orthorhombic B₅Ir₁₁Mg₆ (Pmm2, no. 25) by ML-r2SCAN => modulus of rigidity (G) 108 GPa
monoclinic ScTe₄Zr (P2/m, no. 10) by ML-r2SCAN => modulus of rigidity (G) 11.1 GPa